Compound; Functional; Electron barrier [eV]
matlockite-structured BiOCl(001)–Co(0001) interface; ML-r²SCAN+rVV10 with HSE06 band edges; -0.11
Zr-ended orthorhombic perovskite-structured SrZrO3(010)–RuAl(110) interface; ML-r²SCAN+rVV10 with HSE06 band edges; 2.04
fluorite-structured CaF2(110)–Zn(0001) interface; ML-r²SCAN+rVV10 with HSE06 band edges; 4.07
rutile-structured SnO2(110)–Au(001) interface; ML-r²SCAN+rVV10 with HSE06 band edges; -0.04
TiN(001) on Na2O(111) (antifluorite structure); ML-r²SCAN+rVV10 with HSE06 band edges; 1.09
C(110) (diamond type)–Al(111) interface; ML-r²SCAN+rVV10 with HSE06 band edges; 4.15
AgMg(110) on Nb2O5(111) (B-type pentoxide structure); ML-r²SCAN+rVV10 with HSE06 band edges; 0.35
TiO2(101) (rutile type)–CuZn(110) interface; ML-r²SCAN+rVV10 with HSE06 band edges; 0.41
calcite-structured MgCO3(10−14)–Ta(110) interface; ML-r²SCAN+rVV10 with HSE06 band edges; 2.25
Zr-ended orthorhombic perovskite-structured CaZrO3(010)–Ag(001) interface; ML-r²SCAN+rVV10 with HSE06 band edges; 2.21
monoclinic tungsten trioxide-structured WO3(010)–Pb(001) interface; ML-r²SCAN+rVV10 with HSE06 band edges; 0.08
thortveitite-structured Sc2Si2O7(110)–W(110) interface; ML-r²SCAN+rVV10 with HSE06 band edges; 1.74
M′-fergusonite-structured YTaO4(010)–Ni(111) interface; ML-r²SCAN+rVV10 with HSE06 band edges; 1.24
Os(0001) on ZnF2(100) (rutile structure); ML-r²SCAN+rVV10 with HSE06 band edges; 2.23
X1 oxyorthosilicate-structured La2SiO5(−101)–AgMg(110) interface; ML-r²SCAN+rVV10 with HSE06 band edges; 2.01
fluorite-structured CaF2(110)–Re(0001) interface; ML-r²SCAN+rVV10 with HSE06 band edges; 4.12
BaO-ended cubic perovskite-structured BaZrO3(001)–Pt3Sn(111) interface; ML-r²SCAN+rVV10 with HSE06 band edges; 2.23
Au(001) on La2SiO5(−101) (X1 oxyorthosilicate structure); ML-r²SCAN+rVV10 with HSE06 band edges; 3.55
Sb(0001) on KCl(001) (rock salt structure); ML-r²SCAN+rVV10 with HSE06 band edges; 3.60
Pt(111) on ZnTiO3(0001) (ilmenite structure); ML-r²SCAN+rVV10 with HSE06 band edges; 2.93
orthorhombic perovskite-structured YAlO3(010)–Cu3Au(111) interface; ML-r²SCAN+rVV10 with HSE06 band edges; 4.21
fluorite-structured CeO2(111)–Cr(110) interface; ML-r²SCAN+rVV10 with HSE06 band edges; 0.61
thortveitite-structured Y2Si2O7(111)–Pb(001) interface; ML-r²SCAN+rVV10 with HSE06 band edges; 2.56
Cu3Au(111) on YAlO3(100) (orthorhombic perovskite structure); ML-r²SCAN+rVV10 with HSE06 band edges; 3.48
Au(001) on Bi2O3(010) (bismite structure); ML-r²SCAN+rVV10 with HSE06 band edges; 1.68
M′-fergusonite-structured YTaO4(010)–Rh(001) interface; ML-r²SCAN+rVV10 with HSE06 band edges; 1.57
rock salt-structured KCl(110)–CuAu(101) interface; ML-r²SCAN+rVV10 with HSE06 band edges; 2.98
M′-fergusonite-structured YTaO4(−111)–Fe(110) interface; ML-r²SCAN+rVV10 with HSE06 band edges; 1.67
B-type pentoxide-structured Nb2O5(110)–CuPd(110) interface; ML-r²SCAN+rVV10 with HSE06 band edges; 1.41
Cu(001) on CaF2(110) (fluorite structure); ML-r²SCAN+rVV10 with HSE06 band edges; 4.24
M′-fergusonite-structured YTaO4(010)–TiAl(101) interface; ML-r²SCAN+rVV10 with HSE06 band edges; 0.96
thortveitite-structured Sc2Si2O7(111)–NiAl(110) interface; ML-r²SCAN+rVV10 with HSE06 band edges; 2.01